ML estimates for possibly hypothetical materials (not first-principles results)

According to ML-r²SCAN, PbCaTe2 in P4/nmm, no. 129 has an effective mass of electrons of 0.230 m0.

According to ML-r2SCAN+U, TiCu3O6 in P1, no. 1 has an effective mass of electrons of 2.44 m0.

At the ML-r2SCAN+rVV10 level, ZnAgPS4 in I-4, no. 82 shows an effective mass of electrons of 1.16 m0.

At the ML-r2SCAN+rVV10 level, ZrHTeI in R3m, no. 160 shows an effective mass of electrons of 0.75 m0.